Estimated by a model fitted to DFT

According to estimated HSE06, the Li_i-Li_i complex in monoclinic HfO2 (P21/c) (remark: shallow levels aren't counted) has a +2/0 level, VBM-referenced of 4.99 eV.

According to ML-predicted HSE06, Be on the C sublattice and the Cl interstitial on neighbouring sites in C (Fd-3m) (remark: shallow levels aren't counted) has a +1/0 charge-state transition energy above the VBM of 1.27 eV.